the hexagonal Ta2AlC(0001)/tetragonal TeO2(101) interface was studied in ML-r2SCAN+rVV10 (remark: this method failed a lab check), where its work of separation equals 4.40 J/m². Within ML-r2SCAN+rVV10, non-crystalline hafnium-silicon (57 at.% Hf and 43 at.% Si, ρ = 2.973 g/cm³) (remark: a learned potential made the glass) is found to have a formation energy of -0.27 eV/atom. a C5H4AgN2O6Re(320) slab in P21/c (from the bulk band edges) was studied in ML-r2SCAN+rVV10, where its ionization energy equals 6.25 eV. Within ML-r2SCAN+rVV10, non-crystalline strontium-nitrogen-hydrogen (60 at.% Sr, 26 at.% N and 14 at.% H, ρ = 2.124 g/cm³) (remark: a learned potential made the glass) is found to have a Young's modulus of 34.5 GPa.